1. Ba3InGaTe2S4 (Imm2): ML-r2SCAN hole mass 0.9 m_e
2. NaSrSi9SbP12 (P212121): ML-r2SCAN+rVV10 hole mass 1.6 m_e
3. Cs2TlCd2Br7 (I4/mmm): ML-r2SCAN+rVV10 hole mass 1.6 m_e
4. Sc4AlSbS9 (Aea2): ML-r2SCAN hole mass 3.0 m_e
5. Ba4Zr3VO12 (I4/mmm): ML-r2SCAN+U hole mass 6 m_e
6. calcium niobium oxynitride (P4mm): ML-r2SCAN hole mass 0.9 m_e
7. Mg2Al2Se4S (P-3m1): ML-r2SCAN hole mass 1.8 m_e
8. Li5BiS4 (Immm): ML-r2SCAN hole mass 0.5 m_e
9. ordered Ba2AuAs0.5P0.5 (P2/m): ML-r2SCAN+rVV10 hole mass 2.4 m_e
10. N9H8O4Se (P-1): ML-r2SCAN+rVV10 hole mass 11 m_e
11. InSiSe3 (P-31m): ML-HSE06 with spin-orbit coupling where it matters, averaged at 300 K, over all directions mean hole mass in HSE06 0.9 mₑ
12. GeHBr (Fmmm): ML-r2SCAN+rVV10 hole mass 0.5 m_e